Formula; Symmetry; Case; Functional; Remark; Result
Cd0.5Hg0.5S/Al0.5Ga0.5As0.25P0.75 heterostructure on a (110) GaAs substrate; -; -; ML-HSE06 with spin–orbit coupling; this method failed a lab check; band offset CBM(second layer) − CBM(first layer) 1.20 eV
amorphous Ge0.7Ga0.3O1.85 on GaN; -; -; ML-r2SCAN with hybrid band edges; "a learned potential made the glass; this method failed a lab check"; band offset CBM(insulator) − CBM(semiconductor) 0.86 eV
film of cobalt monosilicide (100) on barium triselenide (101); -; -; ML-r2SCAN+rVV10; this method failed a lab check; interfacial work of separation 1.33 J m⁻²
La2ZnO3Sb4; P-4m2; -; ML-r2SCAN; -; bulk modulus B 65 GPa
Ba3SiS5; P21; -; ML-r2SCAN+rVV10; -; static dielectric constant 12.2
TbNiO3; Pnma; vacancy-mediated oxygen self-diffusion, path: the easiest; ML-r2SCAN+U on a learned potential's paths; -; migration barrier 0.90 eV
In3TlH; Pm-3m; -; ML-HSE06; -; estimated band-gap energy 0.00 eV
lead(111) coating on barium oxide (110); -; -; ML-r2SCAN+rVV10 with HSE06 band edges; -; n-type Schottky barrier height 0.63 eV
La4Si2O7Se3; I41/amd; -; ML-HSE06; -; optical permittivity ε_opt 4.94
Nb5V6Pt4Au10 (112); C2221; -; ML-RPBE; -; nitrogen adsorption energy calculated with the RPBE functional -1.34 eV
bilayer Bi2TeSe2; -; -; ML-r2SCAN+rVV10; this method failed a lab check; work of adhesion 0.291 J m⁻²
LiIn3S4; Pmc21; -; ML-r2SCAN+rVV10; -; hole effective mass mp* 1.09 m_e
cubic antiperovskite Sr3BiN; -; bismuth on the nitrogen site; ML-r2SCAN+rVV10 with HSE06 band edges; further charges may be stable; (+1/0) level relative to the valence band maximum 0.13 eV
Mg6P5Pd4Pt5; P63/mmc; -; ML-r2SCAN; -; electrical resistivity at 300 K 54 micro-ohm cm
nickel(001) coating on aluminum nitride (11−20); -; -; ML-r2SCAN+rVV10 with HSE06 band edges; -; n-type Schottky barrier height 3.09 eV
PdSnGe; Cmce; (041) surface; ML-r2SCAN; -; work function Φ 4.48 eV